Estimated by a model fitted to DFT

| formula | theory | remark | W$_{sep}$ [J m-2] |
|---|---|---|---|
| V$_8$N (100) (P4$_2$/mnm) on lanthanum copper oxyselenide (100) (P4/nmm) | ML-r2SCAN+rVV10 | this method failed a lab check: work of separation | 2.47 |